formula, space group, functional, r2SCAN band gap with spin-orbit coupling [eV]
ZrFr2Br6, Fm-3m, ML-r2SCAN+SOC, 3.07